Surrogate-model predictions

compound  method  remark  interface separation energy [J/m2]
K(110)/SiO₂(0001) (quartz type)  surrogate r2SCAN+rVV10  this method failed a lab check: a work of adhesion's change between two substrates  0.43